Estimates, from a fitted model

Columns: ML-estimated formation enthalpy per atom [eV/at.]; ML-estimated bulk modulus B [GPa]; ML-estimated shear modulus μ [GPa]
Ag6As4S9 is -0.16, 33.1, 12.5
H3Tl (space group Pnma) is 0.31, 16.9, 9.0
Ba2O7Sb2 is -2.40, 131, 71
F4KLu is -3.97, 54, 25.2
ClEu3O4 (space group Cmcm) is -3.31, 104, 45.7
TiY is -0.04, 60, 28.7
AgKTe is -0.70, 25.7, 14.0
FeLi2 is 0.08, 30.9, 12.8
AgO3 is 0.13, 31.6, 18.2
Tb2Ni1.72Co0.06Sc is -0.37, 68, 22.9
Cs2Se is -1.32, 13.8, 5.8
Zr3Cu is -0.14, 101, 41.9
Cs3PdF5 (space group P4/ncc) is -2.52, 24.7, 9.7
Hf1.64Ti0.36S4 is -1.69, 40.0, 26.3
CsPbBr1.7Cl1.3 is -1.53, 17.6, 7.9
AlB3 is -0.08, 166, 119